1. Pm-3m SrHg(100) on F-43m SiGe(110): ML-r²SCAN+rVV10 (remark: this method failed a lab check) work per unit area to separate the interface into two free surfaces 1.8 J m⁻²
2. monoclinic Pt$_3$Si(110)/rhombohedral RbLuS$_2$(10$\bar{1}$4): ML-r²SCAN+rVV10 (remark: this method failed a lab check) work per unit area to separate the interface into two free surfaces 1.2 J m⁻²
3. cubic Laves phase PrPt$_2$(111)/scheelite-type SrZnF$_4$(001): ML-r²SCAN+rVV10 (remark: this method failed a lab check) work per unit area to separate the interface into two free surfaces 2.0 J m⁻²
4. c-BN(110)/orthorhombic GaTe(001), lattice match 3: ML-r²SCAN+rVV10 (remark: this method failed a lab check) work per unit area to separate the interface into two free surfaces 0.3 J m⁻²
5. cubic ZrRu(100)/cubic SnTe(110): ML-r²SCAN+rVV10 (remark: this method failed a lab check) work per unit area to separate the interface into two free surfaces 2.8 J m⁻²
6. Pnma Ca2GeO4(010) on Cmcm InVO4(011): ML-r²SCAN+rVV10 (remark: this method failed a lab check) work per unit area to separate the interface into two free surfaces 1.5 J m⁻²
7. monoclinic Ir$_4$Si$_5$(001)/monoclinic BiSe$_2$(10$\bar{1}$): ML-r²SCAN+rVV10 (remark: this method failed a lab check) work per unit area to separate the interface into two free surfaces 1.8 J m⁻²
8. cubic ScPd$_3$(110)/hexagonal MnTe(10$\bar{1}$2): ML-r²SCAN+rVV10 (remark: this method failed a lab check) work per unit area to separate the interface into two free surfaces 2.2 J m⁻²